Estimates for ideal, clean interfaces

Within ML-r²SCAN+rVV10, C2/c Pd₅B₂ (100) deposited on Pbam Bi₂Al₄O₉ (010) (remark: this method failed a lab check: work of separation) is found to have an interface separation energy of 0.77 J/m².
Within ML-r²SCAN+rVV10, P6₃mc InN (101̄0) deposited on Fm3̄m BaTe (100) is found to have an interface separation energy of 0.79 J/m².
Within ML-r²SCAN+rVV10, P6/mmm LaGa₂ (101̄2) deposited on P4/mbm Ta₃B₂ (110) is found to have an interface separation energy of 3.33 J/m².
P3₁21 Se (101̄0) deposited on I4̄2d ZnSnP₂ (110) was studied in ML-r²SCAN+rVV10, where its interface separation energy equals 0.4 J/m².
R3̄m HgIn (011̄2) deposited on R3m GeTe (112̄0) was studied in ML-r²SCAN+rVV10 (remark: this method failed a lab check: work of separation), where its interface separation energy equals 0.73 J/m².
Within ML-r²SCAN+rVV10, Pm-3n Mo3Ge(100) on Fm-3m Au(111) is found to have an interface separation energy of 2.97 J/m².
Fm3̄m Pt (100) deposited on Fm3̄m Li₂S (110) was studied in ML-r²SCAN+rVV10 (remark: this method failed a lab check: work of separation), where its interface separation energy equals 1.83 J/m².
Within ML-r²SCAN+rVV10, I4₁md NbP (001) deposited on P6₃/mmc Lu (0001) is found to have an interface separation energy of 3.9 J/m².
Within ML-r²SCAN+rVV10, Fd3̄m Si (100) deposited on Pm3̄m ScF₃ (100) is found to have an interface separation energy of 0.96 J/m².
Pmc21 AlGaN2(100) [wurtzite (11-20)] on Fm-3m Li2O(111) was studied in ML-r²SCAN+rVV10, where its interface separation energy equals 1.33 J/m².
Within ML-r²SCAN+rVV10, Pm3̄m TiRu (110) deposited on P6₃/mmc Mg (0001) is found to have an interface separation energy of 2.83 J/m².
Within ML-r²SCAN+rVV10, R3̄m RbTbSe₂ (112̄0) deposited on P3̄m1 HfS₂ (0001) is found to have an interface separation energy of 0.37 J/m².